ML-r2SCAN+rVV10 with HSE06 band edges gives P-6m2 ZrTe(10-10) on P42/mnm TiO2(100), fit 2 (remark: this method failed a lab check) a Schottky barrier Φ<sub>n</sub> of 0.55 eV.
ML-r2SCAN+rVV10 with HSE06 band edges predicts that cubic HfRu(110) deposited on rhombohedral bismuth telluride (0001) (remark: this method failed a lab check) has a Schottky barrier Φ<sub>n</sub> of -0.69 eV.
ML-r2SCAN+rVV10 with HSE06 band edges gives tetragonal dititanium nitride (110) deposited on monoclinic lanthanum disilicate (100) (remark: this method failed a lab check) a Schottky barrier Φ<sub>n</sub> of 1.85 eV.
ML-r2SCAN+rVV10 with HSE06 band edges predicts that Cmcm ZrTe5(021) on R-3m NiBr2(0001) (remark: this method failed a lab check) has a Schottky barrier Φ<sub>n</sub> of 1.12 eV.
ML-r2SCAN+rVV10 with HSE06 band edges predicts that WC-type zirconium monotelluride (10-11) deposited on high-temperature barium germanate (001) (remark: this method failed a lab check) has a Schottky barrier Φ<sub>n</sub> of 0.18 eV.
ML-r2SCAN+rVV10 with HSE06 band edges gives orthorhombic copper germanium telluride (010) deposited on cubic zinc aluminate (100) (remark: this method failed a lab check) a Schottky barrier Φ<sub>n</sub> of 1.92 eV.
ML-r2SCAN+rVV10 with HSE06 band edges predicts that hexagonal cobalt(10-10) deposited on hexagonal lithium phosphide (0001) (remark: this method failed a lab check) has a Schottky barrier Φ<sub>n</sub> of -0.04 eV.
ML-r2SCAN+rVV10 with HSE06 band edges gives tetragonal tetrapalladium sulfide (001) deposited on B1 sodium iodide (100) (remark: this method failed a lab check) a Schottky barrier Φ<sub>n</sub> of 1.91 eV.
ML-r2SCAN+rVV10 with HSE06 band edges gives P63/mmc CrSb(0001) on Pnma SrH2(001) (remark: this method failed a lab check) a Schottky barrier Φ<sub>n</sub> of 1.01 eV.
ML-r2SCAN+rVV10 with HSE06 band edges predicts that Fm-3m Al(111) on I-42d ZnGeP2(110) (remark: this method failed a lab check) has a Schottky barrier Φ<sub>n</sub> of 1.05 eV.
ML-r2SCAN+rVV10 with HSE06 band edges gives WC-type zirconium monotelluride (11-20) deposited on trigonal SrZn<sub>2</sub>As<sub>2</sub>(0001) (remark: this method failed a lab check) a Schottky barrier Φ<sub>n</sub> of 0.52 eV.
ML-r2SCAN+rVV10 with HSE06 band edges gives P-62m Pd2Ge(10-10) on Fm-3m CaO(100) (remark: this method failed a lab check) a Schottky barrier Φ<sub>n</sub> of 2.58 eV.
ML-r2SCAN+rVV10 with HSE06 band edges gives hexagonal BaAg<sub>5</sub>(11-21) deposited on rhombohedral Ba<sub>2</sub>NF(10-14) (remark: this method failed a lab check) a Schottky barrier Φ<sub>n</sub> of 0.58 eV.
ML-r2SCAN+rVV10 with HSE06 band edges gives face-centered cubic silver(110) deposited on tetragonal BST50(110) [perovskite (100)] (remark: this method failed a lab check) a Schottky barrier Φ<sub>n</sub> of 0.10 eV.
ML-r2SCAN+rVV10 with HSE06 band edges predicts that Pm-3m PrB6(111) on R-3m LaCuO2(01-12) (remark: this method failed a lab check; 4f levels left out) has a Schottky barrier Φ<sub>n</sub> of 1.33 eV.
ML-r2SCAN+rVV10 with HSE06 band edges gives Pnma Pd3B(001) on R-3m CuAlO2(01-12) (remark: this method failed a lab check) a Schottky barrier Φ<sub>n</sub> of 1.81 eV.
ML-r2SCAN+rVV10 with HSE06 band edges predicts that tetragonal yttrium disilicide (001) deposited on cubic cesium lead fluoride (100), coincidence cell 2 (remark: this method failed a lab check) has a Schottky barrier Φ<sub>n</sub> of 1.53 eV.
ML-r2SCAN+rVV10 with HSE06 band edges predicts that tetragonal VNi<sub>3</sub>(001) deposited on monoclinic hafnium oxide (10-1) (remark: this method failed a lab check) has a Schottky barrier Φ<sub>n</sub> of 1.73 eV.
ML-r2SCAN+rVV10 with HSE06 band edges gives cubic vanadium nitride (100) deposited on hexagonal SrCuAs(10-10) (remark: this method failed a lab check) a Schottky barrier Φ<sub>n</sub> of 0.55 eV.
ML-r2SCAN+rVV10 with HSE06 band edges predicts that tetragonal titanium trialuminide (101) deposited on cubic zinc sulfide (100) (remark: this method failed a lab check) has a Schottky barrier Φ<sub>n</sub> of 1.60 eV.
ML-r2SCAN+rVV10 with HSE06 band edges gives body-centered cubic molybdenum(100) deposited on tetragonal Ca<sub>4</sub>As<sub>2</sub>O(001) (remark: this method failed a lab check) a Schottky barrier Φ<sub>n</sub> of 0.10 eV.
ML-r2SCAN+rVV10 with HSE06 band edges gives orthorhombic cobalt monoboride (001) deposited on orthorhombic AlInN<sub>2</sub>(110) [wurtzite (10-10)] (remark: this method failed a lab check) a Schottky barrier Φ<sub>n</sub> of 0.38 eV.
ML-r2SCAN+rVV10 with HSE06 band edges gives Cu3Au-type NbIr<sub>3</sub>(110) deposited on corundum-type Mg<sub>4</sub>Nb<sub>2</sub>O<sub>9</sub>(0001), coincidence cell 2 (remark: this method failed a lab check) a Schottky barrier Φ<sub>n</sub> of 1.03 eV.
ML-r2SCAN+rVV10 with HSE06 band edges predicts that Pm-3m HfRu(110) on P-43m Cu3VTe4(110), fit 2 (remark: this method failed a lab check) has a Schottky barrier Φ<sub>n</sub> of 0.43 eV.
ML-r2SCAN+rVV10 with HSE06 band edges gives bcc chromium(100) deposited on rhombohedral MgPSe<sub>3</sub>(0001) (remark: this method failed a lab check) a Schottky barrier Φ<sub>n</sub> of 1.65 eV.
ML-r2SCAN+rVV10 with HSE06 band edges gives orthorhombic iridium monosilicide (101) deposited on orthorhombic ruthenium diarsenide (010) (remark: this method failed a lab check) a Schottky barrier Φ<sub>n</sub> of 0.01 eV.
ML-r2SCAN+rVV10 with HSE06 band edges gives hcp erbium(10-11) deposited on rhombohedral indium monoselenide (0001) (remark: this method failed a lab check; 4f levels left out) a Schottky barrier Φ<sub>n</sub> of 0.78 eV.
ML-r2SCAN+rVV10 with HSE06 band edges gives orthorhombic divanadium carbide (110) deposited on tetragonal thorium oxytelluride (001) (remark: this method failed a lab check) a Schottky barrier Φ<sub>n</sub> of -0.20 eV.
ML-r2SCAN+rVV10 with HSE06 band edges gives P63/mmc Zr(10-11) on Fm-3m Cs2ZrCl6(110), fit 2 (remark: this method failed a lab check) a Schottky barrier Φ<sub>n</sub> of 0.39 eV.
ML-r2SCAN+rVV10 with HSE06 band edges gives cubic Laves phase MgCu<sub>2</sub>(111) deposited on B1 potassium fluoride (100), coincidence cell 2 (remark: this method failed a lab check) a Schottky barrier Φ<sub>n</sub> of 1.70 eV.
ML-r2SCAN+rVV10 with HSE06 band edges predicts that trigonal zirconium ditelluride (0001) deposited on rock-salt nickel oxide (100) (remark: this method failed a lab check) has a Schottky barrier Φ<sub>n</sub> of 3.30 eV.
ML-r2SCAN+rVV10 with HSE06 band edges gives tetragonal pentaniobium trisilicide (110) deposited on cubic zinc gallate (100), coincidence cell 2 (remark: this method failed a lab check) a Schottky barrier Φ<sub>n</sub> of 0.53 eV.